Estimated by a model fitted to DFT

According to surrogate HSE06, the rhenium-hafnium pair (Re_In–Hf_In) in c-In2O3 (remark: shallow levels aren't counted) has a transition level ε(+3/+2) measured from the VBM of 1.97 eV.
At the surrogate HSE06 level, a vacancy of Al next to a vacancy of Al in α-Al2O3 (R-3c) shows an E_bind ((v_Al-v_Al)⁻⁶ from v_Al⁻³ + v_Al⁻³, energy released on pairing) of -2.18 eV.
At the ML-predicted HSE06 level, the titanium-calcium pair (Ti_Si–Ca_Si) in β-Si3N4 (P6_3/m) shows an E_bind ((Ca_Si-Ti_Si)⁻² from Ca_Si⁻² + Ti_Si⁰, energy released on pairing) of 0.29 eV.
According to ML-estimated HSE06, the tellurium-sulfur pair (Te_O–S_O) in monoclinic ZrO2 (P2_1/c) (remark: shallow levels aren't counted) has a transition level ε(+2/0) measured from the VBM of 2.34 eV.
At the ML-estimated HSE06 level, the iron-cadmium pair (Fe_Ga–Cd_Ga) in InGaZnO4 (P2/m) (ordered alloy structure) (remark: shallow levels aren't counted) shows a transition level ε(+1/0) measured from the VBM of 0.38 eV.
At the ML-HSE06 level, the chromium-oxygen pair (Cr_i–O_S) in 2H-MoS2 (P6_3/mmc) shows an E_bind (E_F at the CBM, energy released on pairing) of 0.2 eV.
According to ML-estimated HSE06, the tellurium-aluminum pair (Te_O–Al_Ti) in rutile (TiO2) has an E_bind ((Al_Ti-Te_O)⁺¹ from Al_Ti⁻¹ + Te_O⁺², energy released on pairing) of 0.7 eV.
According to surrogate HSE06, the carbon-nitrogen pair (C_i–N_O) in alpha-quartz SiO2 (P3_221) has an E_bind ((N_O-C_i)⁺¹ from N_O⁰ + C_i⁺¹, energy released on pairing) of 3.98 eV.